Estimates for ideal, clean interfaces

Q: What does ML-r2SCAN+rVV10 give for a trigonal Sb2Te(0001)/C49 ZrSi2(021) stack?
A: The work of separation is 0.81 J/m2.

Task: estimate the ML-r2SCAN+rVV10 result for a L12 VRh3(111)/trigonal Ti3O(10-10) stack.
Answer: work of separation 4.41 J/m2

Task: estimate the ML-r2SCAN+rVV10 result for a Heusler Co2FeGa(111)/monoclinic TaAs2(20-1) stack.
Answer: work of separation 3.24 J/m2

Q: What does ML-r2SCAN+rVV10 give for a TaN(10-10) (P-6m2)/cubic SiC2N4(110) stack (remark: this method failed a lab check: work of separation)?
A: The work of separation is 0.94 J/m2.

Task: estimate the ML-r2SCAN+rVV10 result for P4/nmm TaMoN(001) on P-4m2 InGaP2(001) [zincblende (100)] (remark: this method failed a lab check: work of separation).
Answer: work of separation 0.95 J/m2

Q: What does ML-r2SCAN+rVV10 give for a fcc Ac(100)/cubic YP(100) stack?
A: The work of separation is 1.47 J/m2.

Task: estimate the ML-r2SCAN+rVV10 result for a tetragonal Nb5Ge3(211)/cubic PbS(111) stack (remark: this method failed a lab check: work of separation).
Answer: work of separation 1.41 J/m2

Q: What does ML-r2SCAN+rVV10 give for a trigonal CaMg2Sb2(10-11)/CdSb-type ZnAs(001) stack?
A: The work of separation is 0.87 J/m2.

Task: estimate the ML-r2SCAN+rVV10 result for a rhombohedral HgIn(10-14)/cubic HoTe(100) stack.
Answer: work of separation 1.16 J/m2

Q: What does ML-r2SCAN+rVV10 give for a fcc Pd(110)/orthorhombic AgCuS(001) stack (remark: this method failed a lab check: work of separation)?
A: The work of separation is 2.84 J/m2.

Task: estimate the ML-r2SCAN+rVV10 result for a CsCl-type SmRh(111)/trigonal BaMg2Bi2(0001) stack (remark: this method failed a lab check: work of separation).
Answer: work of separation 2.04 J/m2

Task: estimate the ML-r2SCAN+rVV10 result for a L12 VRh3(111)/A15 Cr3Si(111) stack.
Answer: work of separation 5.03 J/m2

Task: estimate the ML-r2SCAN+rVV10 result for a cubic AgBr(110)/orthorhombic Ba3P4(010) stack.
Answer: work of separation 1.13 J/m2

Task: estimate the ML-r2SCAN+rVV10 result for I-4 Ni3P(100) on Pm-3m ZrRh3(100).
Answer: work of separation 4.01 J/m2

Q: What does ML-r2SCAN+rVV10 give for Rh(001) on a Sr-terminated SrHfO3(010) substrate (remark: this method failed a lab check: a work of adhesion's change between two substrates)?
A: The work of separation is 1.31 J/m2.

Q: What does ML-r2SCAN+rVV10 give for a tetragonal HfSiS(001)/trigonal BaMg2P2(10-11) stack (remark: this method failed a lab check: work of separation)?
A: The work of separation is 0.46 J/m2.

Task: estimate the ML-r2SCAN+rVV10 result for a NaTl-type LiGa(110)/cubic V3Si(100) stack.
Answer: work of separation 2.55 J/m2

Task: estimate the ML-r2SCAN+rVV10 result for a hexagonal PdTe(10-10)/orthorhombic HfGeTe4(010) stack (remark: this method failed a lab check: work of separation).
Answer: work of separation 0.37 J/m2

Task: estimate the ML-r2SCAN+rVV10 result for an ilmenite-type CaSnO3(01-12)/trigonal Pr2O2Se(01-11) stack.
Answer: work of separation 1.15 J/m2

Task: estimate the ML-r2SCAN+rVV10 result for a L12 NbIr3(110)/perovskite PrScO3(100) stack (remark: this method failed a lab check: work of separation).
Answer: work of separation 2.52 J/m2

Task: estimate the ML-r2SCAN+rVV10 result for CuAu(101) on a B-terminated W2B(001) substrate (remark: this method has passed no lab check, and failed one on pairs that react).
Answer: work of separation 3.07 J/m2

Task: estimate the ML-r2SCAN+rVV10 result for a L12 Ni3Si(111)/orthorhombic SiSe2(010) stack (remark: this method failed a lab check: work of separation).
Answer: work of separation 0.85 J/m2

Task: estimate the ML-r2SCAN+rVV10 result for R-3c GaF3(10-14) on R-3c AlF3(01-12).
Answer: work of separation 1.3 J/m2

Task: estimate the ML-r2SCAN+rVV10 result for P4/nmm Ba2OTe(001) on Pm-3m RbGeI3(100).
Answer: work of separation 0.3 J/m2

Task: estimate the ML-r2SCAN+rVV10 result for an α-Ga(100)/fcc Co(111) stack.
Answer: work of separation 3.35 J/m2

Q: What does ML-r2SCAN+rVV10 give for R-3m NaLuS2(10-14) on Cmc21 ZrGeTe4(010)?
A: The work of separation is 0.29 J/m2.

Q: What does ML-r2SCAN+rVV10 give for a trigonal Ni2In3(0001)/orthorhombic Pd3S(001) stack?
A: The work of separation is 2.96 J/m2.

Task: estimate the ML-r2SCAN+rVV10 result for an orthorhombic Ir2Si(100)/hexagonal YGa2(10-11) stack.
Answer: work of separation 3.74 J/m2

Task: estimate the ML-r2SCAN+rVV10 result for a cubic NiAl(111)/cubic Li2Te(111) stack (remark: this method failed a lab check: work of separation).
Answer: work of separation 1.01 J/m2

Task: estimate the ML-r2SCAN+rVV10 result for P63/mmc Ti3Al(20-21) on Pm-3m NbRh3(100).
Answer: work of separation 5.9 J/m2

Q: What does ML-r2SCAN+rVV10 give for an orthorhombic CaCl2(110)/hexagonal BeO(10-10) stack?
A: The work of separation is 0.62 J/m2.

Q: What does ML-r2SCAN+rVV10 give for a cubic DyH2(110)/α-BaCu2S2(001) stack (remark: this method failed a lab check: work of separation)?
A: The work of separation is 1.81 J/m2.